crystal  space group  case  theory  H adsorption energy (RPBE) [eV]
MoIr3  Pmmn  (111) surface  ML-RPBE  -0.50